However they are worded, all statements below give machine-learned estimates of the named method's results, not calculations or measurements. Some random noise has been added.

The ML-estimated hybrid DFT (HSE06) result for the stepwise interstitial binding energy of the defect in diamond-cubic germanium made by adding an interstitial vanadium atom to a vacant site bordered by three Sb in substitutional positions (remark: all defects neutral) is 2.0 eV.
The short answer is that the ML-estimated hybrid DFT (HSE06) trap binding energy (last interstitial only, all species neutral, positive if trapped) for an extra C atom between lattice sites added to the vacancy-centred Bi3V cluster in diamond cubic Si (Fd-3m) is 1.4 eV.
For the chlorine-molybdenum pair (Cl_Si–Mo_i) in Si, the ML-estimated hybrid DFT (HSE06) Eb for neutral defects (energy released on pairing) is 1.7 eV.
For the interstitial trapping energy of the Ag_i defect held at the C2V cluster in diamond-cubic germanium (remark: all defects neutral), ML-estimated hybrid DFT (HSE06) yields 4.1 eV.
At the ML-estimated hybrid DFT (HSE06) level, the capture energy (drop in energy on adding one neutral interstitial to the neutral cluster) for a single Sb2V defect in diamond-cubic Ge (Fd-3m) with an interstitial Pd atom attached is 2.7 eV.
